Estimates for ideal, clean interfaces

* CuZn(110)–BeO(10−10) interface: estimated r2SCAN+rVV10 (remark: this method failed a lab check: a work of adhesion's change between two substrates) work of separation 0.66 J/m²